Co1 Fe1 Ga9 Pt1 [#123]
functional: ML-r²SCAN
interband ε2 (1.25 eV): 29